Surrogate-model predictions

formula; symmetry; case; functional; remark; result
GaN; -; C_Ga–Cl_N center; ML-predicted HSE; -; pairing energy ((C_Ga–Cl_N)^{1+} formed from C_Ga^{1+} + Cl_N^{0}, positive = bound) 2.11 eV
4H-SiC; -; Sc_C–V_Si center; ML-estimated HSE; -; pairing energy (Fermi level at the valence band maximum, positive = bound) 4.68 eV
wurtzite AlN; P63mc; Ge on Al's site next to interstitial Be; ML-HSE; shallow levels aren't counted; (1+/1−) charge transition level above the VBM 4.6 eV
sphalerite (ZnS); -; In_Zn–Ti_Zn center; ML-predicted HSE; -; pairing energy ((In_Zn–Ti_Zn)^{0} formed from In_Zn^{0} + Ti_Zn^{0}, positive = bound) 0.38 eV
beta-Si3N4; P6_3/m, No. 176; Sn_Si–Li_i center; surrogate HSE; shallow levels aren't counted; (1−/3−) charge transition level above the VBM 5.61 eV
ZnTe; -; Sc_Zn–Ti_Zn center; ML-HSE; -; pairing energy (Fermi level in the middle of the gap, positive = bound) 0.18 eV
GaAs; -; C_As–Cu_i center; ML-HSE; -; pairing energy (Fermi level in the middle of the gap, positive = bound) 0.53 eV
Ge; -; Ba_Ge–N_i center; ML-estimated HSE; -; pairing energy ((Ba_Ge–N_i)^{0} formed from Ba_Ge^{0} + N_i^{0}, positive = bound) 1.27 eV